Surrogate-model predictions

Formula & Space group & Case & Method & Result \\
\hline
baddeleyite-type HfO$_{2}$ & - & C–Cu complex (C$_{Hf}$–Cu$_{i}$) & surrogate HSE06 & E$_{bind}$ for (C$_{Hf}$–Cu$_{i}$)′′′′ from C$_{Hf}$′′′ + Cu$_{i}$′ (> 0 is attractive) 2.95 eV \\
α-Al2O3 & R-3c & Y on Al's site next to interstitial Cl & ML-HSE06 & E$_{bind}$ for neutral pair from neutral constituents (> 0 is attractive) 0.55 eV \\
wurtzite GaN & P63mc & Si on N's site next to a vacancy of Ga & estimated HSE06 & E$_{bind}$ for (Si$_{N}$–V$_{Ga}$)′′ from Si$_{N}$′ + V$_{Ga}$′ (> 0 is attractive) 2.67 eV \\
β-Ga$_{2}$O$_{3}$ & - & vacancy–F complex (V$_{O}$–F$_{i}$) & ML-predicted HSE06 & E$_{bind}$ for neutral pair from neutral constituents (> 0 is attractive) 2.28 eV \\
m-ZrO$_{2}$ & - & Be–Mg complex (Be$_{Zr}$–Mg$_{Zr}$) & ML-estimated HSE06 & E$_{bind}$ for n-type limit, E$_{F}$ = E$_{c}$ (> 0 is attractive) -0.42 eV \\
zinc-blende GaAs & - & F–Ta complex (F$_{As}$–Ta$_{Ga}$) & ML-predicted HSE06 & E$_{bind}$ for neutral pair from neutral constituents (> 0 is attractive) 1.36 eV \\
HfZrO4 & Pc & interstitial Co next to interstitial Co, an ordered alloy & ML-predicted HSE06 & E$_{bind}$ for neutral pair from neutral constituents (> 0 is attractive) 0.35 eV \\
cubic ZnS & - & C–F complex (C$_{Zn}$–F$_{S}$) & ML-predicted HSE06 & E$_{bind}$ for neutral pair from neutral constituents (> 0 is attractive) 2.04 eV \\
rhombohedral LaAlO$_{3}$ & R$\bar{3}$c & F–In complex (F$_{O}$–In$_{La}$) & ML-estimated HSE06 & E$_{bind}$ for (F$_{O}$–In$_{La}$)′ from F$_{O}^{•}$ + In$_{La}^{×}$ + 2 e⁻ (> 0 is attractive) 0.34 eV \\
anatase TiO$_{2}$ & I4$_{1}$/amd & P–F complex (P$_{Ti}$–F$_{i}$) & ML-HSE06 & E$_{bind}$ for (P$_{Ti}$–F$_{i}$)$^{••}$ from P$_{Ti}^{•}$ + F$_{i}^{•}$ (> 0 is attractive) 0.25 eV \\
4H-SiC & - & C-on-Si antisite defect paired with vanadium on the C site & ML-HSE06 & E$_{bind}$ for p-type limit, E$_{F}$ = E$_{v}$ (> 0 is attractive) 2.04 eV \\
diamond cubic Si & - & substitutional Au dopant paired with a substitutional vanadium dopant & estimated HSE06 & E$_{bind}$ for n-type limit, E$_{F}$ = E$_{c}$ (> 0 is attractive) 1.21 eV \\
C & Fd-3m & interstitial Cu next to interstitial K & ML-HSE06 & E$_{bind}$ for (Cu$_{i}$–K$_{i}$)$^{×}$ from Cu$_{i}$′ + K$_{i}^{•}$ (> 0 is attractive) 2.18 eV \\
quartz (SiO$_{2}$) & P3$_{2}$21 & Mg–Cu complex (Mg$_{Si}$–Cu$_{i}$) & estimated HSE06 & E$_{bind}$ for (Mg$_{Si}$–Cu$_{i}$)′′′ from Mg$_{Si}$′′ + Cu$_{i}$′ (> 0 is attractive) -0.39 eV \\
hafnon (HfSiO$_{4}$) & - & Cd–H complex (Cd$_{Si}$–H$_{i}$) & ML-estimated HSE06 & E$_{bind}$ for (Cd$_{Si}$–H$_{i}$)$^{•}$ from Cd$_{Si}^{×}$ + H$_{i}^{•}$ (> 0 is attractive) 0.81 eV \\
α-CaF$_{2}$ & - & Mn–vacancy complex (Mn$_{Ca}$–V$_{F}$) & ML-predicted HSE06 & E$_{bind}$ for (Mn$_{Ca}$–V$_{F}$)$^{•••}$ from Mn$_{Ca}^{••}$ + V$_{F}^{•}$ (> 0 is attractive) -0.69 eV \\